Estimated by a model fitted to DFT

ML-predicted r2SCAN+rVV10 run on rhombohedral magnesium titanate (0001)/silica(101) (P41212) finished: work of separation W_sep = 2.3 J m⁻²
ML-predicted r2SCAN+rVV10 run on P21/m ZrTe3(001) on P21/m HfTe3(001) finished: work of separation W_sep = 0.4 J m⁻²
ML-predicted r2SCAN+rVV10 run on trigonal Co2AlSi2(0001)/tetragonal Nb3Si2(100) finished: work of separation W_sep = 3.6 J m⁻²
ML-predicted r2SCAN+rVV10 run on cubic tetrairon nitride (100)/C15 HfMo2(100) finished: work of separation W_sep = 4.9 J m⁻²
ML-predicted r2SCAN+rVV10 run on trigonal Ni2In3(10-10)/rhombohedral PdCoO2(0001) finished: work of separation W_sep = 3.7 J m⁻²
ML-predicted r2SCAN+rVV10 run on rhombohedral AgScO2(01-12)/rhombohedral RbTmS2(10-11) finished: work of separation W_sep = 0.7 J m⁻²
ML-predicted r2SCAN+rVV10 run on cubic MgPd(111)/orthorhombic IrGe(001) finished: work of separation W_sep = 2.7 J m⁻²
ML-predicted r2SCAN+rVV10 run on tetragonal niobium tetratelluride (100)/tetragonal boron arsenate (100) (remark: this method failed a lab check: work of separation) finished: work of separation W_sep = 0.3 J m⁻²
ML-predicted r2SCAN+rVV10 run on Fm-3m NdSe(100) on P4/mmm MnPd(110) finished: work of separation W_sep = 1.9 J m⁻²
ML-predicted r2SCAN+rVV10 run on tetragonal thorium oxytelluride (001)/half-Heusler ThNiSn(100) finished: work of separation W_sep = 0.9 J m⁻²
ML-predicted r2SCAN+rVV10 run on cubic scandium antimonide (100)/tetragonal tin(100) finished: work of separation W_sep = 0.8 J m⁻²
ML-predicted r2SCAN+rVV10 run on rhombohedral antimony telluride (0001)/monoclinic indium germanate (010) finished: work of separation W_sep = 0.5 J m⁻²
ML-predicted r2SCAN+rVV10 run on fcc platinum(100)/defect chalcopyrite zinc aluminum selenide (001) (remark: this method failed a lab check: work of separation) finished: work of separation W_sep = 2 J m⁻²
ML-predicted r2SCAN+rVV10 run on I4/mmm In(110) on P63/mmc MnTe(10-10) (remark: this method failed a lab check: work of separation) finished: work of separation W_sep = 0.6 J m⁻²
ML-predicted r2SCAN+rVV10 run on tetragonal digallium pentatelluride (100)/rhombohedral Ba2PCl(0001) finished: work of separation W_sep = 0.4 J m⁻²
ML-predicted r2SCAN+rVV10 run on Fm-3m NdTe(100) on I41md NbP(103) finished: work of separation W_sep = 1.5 J m⁻²